* CaCd2Si2(013) (Pnma): ML-r2SCAN WF 3.95 eV
* Ca2PbSn2(301) (P4/mbm): ML-r2SCAN WF 3.62 eV